Machine-learning estimates, not calculations

With estimated HSE06, we obtain for the nearest-neighbour pair of Cd occupying one Hf site and Ba on the Hf sublattice in monoclinic HfO2 (remark: shallow levels aren't counted) a ε(0/-1) above the valence band maximum of 1.08 eV.

With surrogate HSE06, we obtain for an As atom occupying an Al site next to Sc at an Al site in α-Al2O3 (remark: shallow levels aren't counted) a -3/-4 ionization level above the VBM of 8 eV.

With ML-HSE06, we obtain for a Be atom at an interstitial site next to an extra, interstitial H atom in wurtzite GaN (remark: shallow levels aren't counted) a +3/+1 level relative to the VBM of 1.44 eV.